Machine-learning estimates, not calculations

{"formula": "R-3c Ga2O3(0001) on R-3m Ba3As2O8(0001)", "xc": "ML-estimated r2SCAN+rVV10", "ideal work of separation [J m-2]": 1.32}
{"formula": "Ti5Si3 (10-10) (P6_3/mcm) grown on K3OI (100) (Pm-3m)", "xc": "ML-estimated r2SCAN+rVV10", "remark": "this method failed a lab check: work of separation", "ideal work of separation [J m-2]": 1.82}